Approximate values from a learned model for real and hypothetical materials (not calculations):

amorphous Hf0.9Sr0.1O1.63N0.18 on InGaAs2 | ML-r²SCAN with hybrid band edges (remark: a learned potential made the glass; this method failed a lab check) | electron barrier 2.72 eV
SiO1.71N0.19/MoSe2 monolayer interface | ML-r²SCAN with hybrid band edges (remark: a learned potential made the glass; this method failed a lab check) | electron barrier 2.56 eV
Ca2Nb2O7/WS2 monolayer interface | ML-r²SCAN with hybrid band edges (remark: a learned potential made the glass; this method failed a lab check) | electron barrier 1.68 eV
Al0.5Y0.5O1.09N0.27/WSe2 monolayer interface | ML-r²SCAN with hybrid band edges (remark: a learned potential made the glass; this method failed a lab check) | electron barrier 2.25 eV
amorphous Dy0.7La0.3O1.5 on GaN | ML-r²SCAN with hybrid band edges (remark: a learned potential made the glass; this method failed a lab check; 4f levels left out) | electron barrier 1.45 eV
amorphous Zr0.8Be0.2O1.8 on Si | ML-r²SCAN with hybrid band edges (remark: a learned potential made the glass; this method failed a lab check) | electron barrier 1.24 eV
Ba0.7La0.3O1.15/Ge interface | ML-r²SCAN with hybrid band edges (remark: a learned potential made the glass; this method failed a lab check) | electron barrier 1.89 eV
amorphous NInO4 on GaN | ML-r²SCAN with hybrid band edges (remark: a learned potential made the glass; this method failed a lab check) | electron barrier 0.61 eV
La0.6Y0.4O1.5/SiGe interface | ML-r²SCAN with hybrid band edges (remark: a learned potential made the glass; this method failed a lab check) | electron barrier 2.12 eV
Ga0.6Er0.4O1.09N0.27/Si3Ge interface | ML-r²SCAN with hybrid band edges (remark: a learned potential made the glass; this method failed a lab check; 4f levels left out) | electron barrier 0.64 eV
Si0.7Hf0.3O2/InSb interface | ML-r²SCAN with hybrid band edges (remark: a learned potential made the glass; this method failed a lab check) | electron barrier 4.47 eV
Pr0.6Sr0.4O0.79N0.34/MoTe2 monolayer interface | ML-r²SCAN with hybrid band edges (remark: a learned potential made the glass; this method failed a lab check; 4f levels left out) | electron barrier 1.61 eV
amorphous PrYO3 on monolayer MoS2 | ML-r²SCAN with hybrid band edges (remark: a learned potential made the glass; this method failed a lab check; 4f levels left out) | electron barrier 3.55 eV
amorphous Al2Hf2O7 on SiGe3 | ML-r²SCAN with hybrid band edges (remark: a learned potential made the glass; this method failed a lab check) | electron barrier 2.52 eV
Sm0.6Mg0.4O1.6/4H-SiC interface | ML-r²SCAN with hybrid band edges (remark: a learned potential made the glass; this method failed a lab check; 4f levels left out) | electron barrier 0.07 eV
Sc0.5Si0.5O0.7N0.7/GaN interface | ML-r²SCAN with hybrid band edges (remark: a learned potential made the glass; this method failed a lab check) | electron barrier 1.84 eV